Surrogate-model predictions

{"compound": "tetrairon nitride (100) [Pm-3m] on calcium fluoride (110) [Fm-3m]", "method": "surrogate r2SCAN+rVV10", "remark": "this method failed a lab check: work of separation", "work of separation per unit area [J/m²]": 1.02}
{"compound": "KLaTe2 (10-14) [R-3m] on osmium monosilicide (100) [P213]", "method": "surrogate r2SCAN+rVV10", "work of separation per unit area [J/m²]": 1.82}
{"compound": "C2/m Ni3Sn4(001) on I-43d Y2C3(110)", "method": "surrogate r2SCAN+rVV10", "work of separation per unit area [J/m²]": 2.17}
{"compound": "TbMg (100) [Pm-3m] on Pd4Se (110) [P-421c]", "method": "surrogate r2SCAN+rVV10", "work of separation per unit area [J/m²]": 4.13}